Estimated by a model fitted to DFT

{"formula": "P6/mmm ThNi2(0001) on Fm-3m Cs2ZrCl6(111)", "xc": "surrogate r2SCAN+rVV10", "remark": "this method failed a lab check: work of separation", "ideal work of separation [J/m^2]": 0.49}
{"formula": "Al(111) on MgTiO3(0001) (ilmenite structure)", "xc": "surrogate r2SCAN+rVV10", "remark": "this method failed a lab check: a work of adhesion's change between two substrates", "ideal work of separation [J/m^2]": 0.71}
{"formula": "Fm-3m Co(100) on F-43m HfPdSn(100)", "xc": "surrogate r2SCAN+rVV10", "remark": "this method failed a lab check: work of separation", "ideal work of separation [J/m^2]": 3.41}
{"formula": "C2/m Ga2O3(100) on C2/c CaGa4O7(100)", "xc": "surrogate r2SCAN+rVV10", "ideal work of separation [J/m^2]": 1.4}
{"formula": "Ni3B (010) grown on V (100)", "xc": "surrogate r2SCAN+rVV10", "ideal work of separation [J/m^2]": 5.42}
{"formula": "Cmcm ZrGe2(021) on P6/mmm YGa2(0001)", "xc": "surrogate r2SCAN+rVV10", "ideal work of separation [J/m^2]": 2.63}
{"formula": "Nb3Sn (110) grown on Er (0001)", "xc": "surrogate r2SCAN+rVV10", "ideal work of separation [J/m^2]": 3.25}
{"formula": "1T'-MoTe2 (001) grown on RbHoO2 (10-11)", "xc": "surrogate r2SCAN+rVV10", "remark": "this method failed a lab check: work of separation", "ideal work of separation [J/m^2]": 0.36}
{"formula": "Pt6Si5 (001) grown on AlB2-type YSi2 (11-20)", "xc": "surrogate r2SCAN+rVV10", "ideal work of separation [J/m^2]": 2.56}
{"formula": "Ti (10-10) grown on NiSb (10-11)", "xc": "surrogate r2SCAN+rVV10", "ideal work of separation [J/m^2]": 4.08}
{"formula": "R-3m B13C2(0001) on P-3m1 CaMg2Sb2(0001)", "xc": "surrogate r2SCAN+rVV10", "remark": "this method failed a lab check: work of separation", "ideal work of separation [J/m^2]": 1.85}
{"formula": "Cmcm YGe(001) on Im-3m K(110)", "xc": "surrogate r2SCAN+rVV10", "ideal work of separation [J/m^2]": 0.64}